Na₂Se (disodium selenide) [Fm3̄m], Cr_{Na} defect | ML-r2SCAN+rVV10 with HSE06 band edges (remark: further charges may be stable) | transition level below conduction band (+1/0): 0.8 eV
LiCuF₃ [P2₁/c], (001)-oriented surface, from the bulk band edges | ML-r2SCAN meta-GGA | electron affinity: 4.8 eV
Pt(100) grown on CuFeO₂(011̄2) | ML-r2SCAN+rVV10 | interface dipole: 1.0 eV
Y₃Sr₂AlIn₃ [P6̄2m] | ML-r2SCAN meta-GGA | interband ε2 (3 eV): 10